Neural-network predictions for known or invented materials (not calculations).

| formula | space group | case | theory | remark | result |
|---|---|---|---|---|---|
| amorphous Al53Si25Ta22 oxide | - | - | an ML model of a learned potential | - | density (d) 3.88 g/cm^3 |
| Zn14NiAg7Rh2 | P31m | - | ML-r²SCAN | - | ħω_p 5.26 eV |
| amorphous Y$_{0.56}$Sr$_{0.44}$O$_x$ | - | - | ML-r2SCAN+rVV10 | a learned potential made the glass | mass per unit volume 4.71 g/cm^3 |
| Mg2Ge3O8 | C2/m | Tc on Ge's site, in the growth that favours it most | ML-r2SCAN with HSE06 band edges | further charges may be stable | ΔH$_f$ (E$_F$ = E$_{VBM}$ + E$_g$/2) 0.51 eV |